These calculated values have been blurred a little, so none is exact

Calculations on C occupying one Si site as a nearest neighbour of the K_i defect in α-quartz SiO2 with approximate HSE06 yield a binding energy (positive if they attract) (C_Si(+1) + K_i(+1) → C_Si–K_i(+2)) of -0.01 eV. With approximate HSE06, we obtain for P on the C sublattice adjacent to Al occupying one C site in diamond (C) an association energy for Al_C(-1) + P_C(0) + e⁻ → Al_C–P_C(-2) of -1.07 eV. Calculations on Sn on the In site paired with a missing In atom in zinc-blende InP with approximate HSE06 (remark: Sn_In–v_In can rearrange into a lower defect; v_In can rearrange into a lower defect) yield a binding energy for Sn_In(+1) + v_In(-2) → Sn_In–v_In(-1) of 0.97 eV. Calculations on H at an interstitial site adjacent to Sn occupying one Ge site in germanium with approximate HSE06 yield a CBM-referenced depth of ε(+1/-1) of 0.05 eV. Calculations on Zr in place of one Hf atom paired with an O atom at an interstitial site in ferroelectric orthorhombic HfO2 with approximate HSE06 yield a location of ε(0/-2) above the valence band edge of 2.68 eV. Calculations on the Be_Ga-V_Sb pair in zinc-blende GaSb (space group F-43m) with approximate HSE06 (remark: v_Sb can rearrange into a lower defect) yield a binding energy (positive if they attract) (Be_Ga(-1) + v_Sb(+1) + 2 h⁺ → Be_Ga–v_Sb(+2)) of 0.57 eV. With approximate HSE06, we obtain for the N-on-Si substitution adjacent to the O interstitial in silicon a binding energy at E_F = mid-gap of 1.05 eV. With approximate HSE06, we obtain for the V_S defect immediately neighbouring the V_S defect in bulk 2H-MoS2 a binding energy (positive if they attract) (between neutral defects) of 0.42 eV.